At the ML-HSE06 hybrid DFT level, NaNiUSe3 [Cmcm] shows a predicted band gap Eg of 0.95 eV. At the ML-r2SCAN meta-GGA level, a neutral missing carbon atom in monoclinic Si₃₆C₁₉ [Cm] (C-rich conditions) shows a ΔEf of 2.53 eV. According to ML-HSE06 + SOC, the junction between GaAs₁₋ₓSbₓ (x = 0.125) and InₓAl₁₋ₓAs (x = 0.25), pseudomorphic on Al₀.₉₃₇₅Ga₀.₀₆₂₅Sb(001) (remark: this method failed a lab check) has a valence-band offset (first layer minus the second layer) of 0.53 eV. At the ML-RPBE level, a (100)-oriented orthorhombic Sc₄Te₃ surface [Cmmm] shows a γ_surf of 0.41 J/m^2.